{"formula": "lanthanum scandium oxide(001) surface", "sg": "Pnna", "xc": "an ML model of the study of adsorption in HSE06 (starting from r2SCAN's structures)", "F adsorption energy (HSE06) [eV]": 0.4}
{"formula": "InAs0.0625P0.9375/In0.6875Al0.3125As0.75Sb0.25 heterojunction, strained to GaSb (001)", "xc": "ML-HSE06 + spin-orbit coupling", "remark": "this method failed a lab check", "band offset CBM(In0.6875Al0.3125As0.75Sb0.25) − CBM(InAs0.0625P0.9375) [eV]": 0.0}
{"formula": "Dy3Mg6Al36Cr4Ru3", "sg": "I4mm", "xc": "ML-r2SCAN", "shear modulus [GPa]": 72}
{"formula": "Nd4H20C8N2O7", "sg": "P21/c", "xc": "ML-r2SCAN+rVV10", "hole effective mass [mₑ]": 6}
{"formula": "ordered Sn0.125Ge0.875F4", "sg": "I-43m", "xc": "ML-GW (G0W0 from HSE06)", "predicted band-gap energy [eV]": 10.4}
{"formula": "Hg0.625Mg0.375Te/InSb heterojunction, strained to MgS0.125Se0.0625Te0.8125 (001)", "xc": "ML-HSE06 + spin-orbit coupling", "remark": "this method failed a lab check", "band offset VBM(Hg0.625Mg0.375Te) − VBM(InSb) [eV]": -0.6}
{"formula": "amorphous Al59Au26P15", "xc": "ML-r2SCAN", "remark": "a learned potential made the glass; the modulus is about 15% above a fully relaxed glass's", "tensile modulus [GPa]": 91}
{"formula": "ScIrGa", "sg": "Pnma", "case": "(121) surface", "xc": "ML-RPBE", "nitrogen adsorption energy calculated with the RPBE functional [eV]": -0.5}
{"formula": "BaSnS3", "sg": "Pnma", "case": "substitutional antimony on the tin site (Sb(Sn))", "xc": "ML-HSE06", "remark": "further charges may be stable", "(1+/0) charge transition level above the VBM [eV]": 1.0}
{"formula": "RbLiVCrO5", "sg": "P31c", "xc": "ML-r2SCAN", "hole effective mass [mₑ]": 9}
{"formula": "CaRb2S2", "sg": "P-3m1", "case": "neutral rubidium-site vacancy (V(Rb)), Rb-rich", "xc": "ML-r2SCAN", "energy of formation [eV]": 2.7}
{"formula": "Mg2Pt3Zn", "sg": "Cmmm", "xc": "ML-r2SCAN", "bulk resistivity at room temperature [micro-ohm cm]": 3.5}
{"formula": "LiB2(AsO4)(SO4)2", "sg": "P-1", "case": "neutral oxygen-site vacancy (V(O)), O-rich", "xc": "ML-r2SCAN+rVV10", "energy of formation [eV]": 2.0}
{"formula": "GdAgOSe", "sg": "P4/nmm", "case": "substitutional zirconium on the gadolinium site (Zr(Gd))", "xc": "ML-HSE06", "remark": "further charges may be stable", "(0/1−) charge transition level above the VBM [eV]": 2.1}
{"formula": "Nb2O4F", "sg": "P21/c", "xc": "ML-HSE06", "predicted band-gap energy [eV]": 0.9}
{"formula": "Co3TaO7", "sg": "C2221", "case": "substitutional zinc on the cobalt site (Zn(Co))", "xc": "an ML model of the study of a defect (r2SCAN, against HSE06's band edges, with one trapped carrier's self-interaction removed)", "remark": "further charges may be stable", "formation energy of the defect with the Fermi level at mid-gap, under growth conditions that favour it [eV]": 0.9}
{"formula": "Ba0.5Sr0.5Hf0.5Sn0.5O3/AgNbO3 heterojunction, strained to PbHfO3 (001)", "xc": "an ML model of a dielectric-dependent hybrid + spin-orbit coupling", "remark": "this method failed a lab check", "band offset VBM(Ba0.5Sr0.5Hf0.5Sn0.5O3) − VBM(AgNbO3) [eV]": -1.3}
{"formula": "MgAl2O4(100)/ZrSe2(0001) interface", "xc": "ML-r2SCAN+rVV10 with HSE06 band edges", "band offset VBM(MgAl2O4) − VBM(ZrSe2) [eV]": -3.5}
{"formula": "ScGaNi2IrPd", "sg": "P-1", "xc": "ML-r2SCAN", "shear modulus [GPa]": 65}
{"formula": "melt-quenched amorphous aluminum tantalum magnesium oxide (Al0.51Ta0.28Mg0.21O1.675)", "xc": "an ML model of a learned potential", "mass density (ρ) [g/cm^3]": 4.8}
{"formula": "Zr(0001) on a Li2CN2(101) substrate", "xc": "ML-r2SCAN+rVV10 with HSE06 band edges", "remark": "this method failed a lab check", "n-SBH [eV]": 1.6}
{"formula": "melt-quenched amorphous TiSiAlON (34.5 at.% Ti, 2.3 at.% Si, 1.9 at.% Al, 30.6 at.% O and 30.6 at.% N)", "xc": "ML-r2SCAN", "remark": "a learned potential made the glass", "low-frequency dielectric constant": 33}
{"formula": "MgSc2ZnS5", "sg": "Fd-3m", "case": "neutral zinc-site vacancy (V(Zn)), Zn-rich", "xc": "ML-r2SCAN+rVV10", "energy of formation [eV]": 4.3}
{"formula": "C9H11FN2O5", "sg": "P21", "xc": "ML-r2SCAN+rVV10 and HSE06", "ion-clamped dielectric constant": 2.6}